# Estimates from a network trained on simulations for known or invented materials

With ML-r²SCAN+rVV10, we obtain for P-62m Pd2Si(0001) on Imma BaPbO3(121), fit 2 (remark: this method failed a lab check) a work of separation W<sub>sep</sub> of 2.69 J m-2.
With ML-RPBE, we obtain for the Rh<sub>3</sub>Cd<sub>2</sub>P (110) surface in P4<sub>1</sub>32 a H adsorption energy (RPBE) of -0.44 eV.
Calculations on the V<sub>F</sub> defect in Ga<sub>2</sub>SiO<sub>4</sub>F<sub>2</sub> in Pnma with ML-DD-RSH-CAM (remark: further charges may be stable) yield a (+/0) defect level above the top of the valence band of 6.95 eV.
With ML-DFT-LDA, we obtain for the FeCo<sub>3</sub> (211) surface in Fm-3m a work function Φ of 4.78 eV.
Calculations on S-doped Al at 750 K with ML-r2SCAN meta-GGA yield a ΔG<sub>seg</sub> (bulk → GB) of -1.03 eV.
With ML-DFT (PBEsol), we obtain for the (10-110) surface of Al3Sn2F17 in R-3m a γ<sub>surf</sub> of 0.66 J m-2.
Calculations on a Co3NdSi2(0001) slab in P6/mmm with ML-r2SCAN meta-GGA yield a γ<sub>surf</sub> of 2.19 J m-2.
Calculations on Y4Sc4Tl8GeBi7 in P-31m with ML-r2SCAN meta-GGA yield a compression modulus of 51.4 GPa.
With ML-r2SCAN meta-GGA, we obtain for CuCo(PO<sub>4</sub>)(OH) in P-1 a compression modulus of 103 GPa.
Calculations on the Li<sub>2</sub>S·5H<sub>2</sub>O (010) surface in Cmcm (from the bulk band edges) with ML-r²SCAN+U yield an IP of 5.39 eV.
With ML-r2SCAN meta-GGA, we obtain for Mn<sub>2</sub>SnPd<sub>9</sub>Pt in P4/mmm a compression modulus of 169 GPa.
With ML-r²SCAN+rVV10, we obtain for cubic TbZn (110)/cubic GaP (110) (remark: this method failed a lab check) a work of separation W<sub>sep</sub> of 2.26 J m-2.
With ML-r²SCAN+rVV10, we obtain for MnZn<sub>4</sub>Ga<sub>2</sub>Mo in P4/mmm a heat of formation of -0.08 eV/atom.
Calculations on Er<sub>4</sub>Co<sub>3</sub>Pd<sub>16</sub> in I4mm with ML-r2SCAN meta-GGA yield a ħω_p of 3.07 eV.
Calculations on Pm-3m FeNi3(111) on Imma Zn2SnO4(101) [spinel (111)] with ML-r²SCAN+rVV10 (remark: this method failed a lab check) yield a work of separation W<sub>sep</sub> of 1.76 J m-2.
Calculations on the (Cu_Zn + Zn_Cu) defect complex in Cu<sub>2</sub>ZnSiTe<sub>4</sub> in I-42m (charge: 0) with ML-r²SCAN+rVV10 yield an antisite pair formation energy (nearby sites) of 0.14 eV.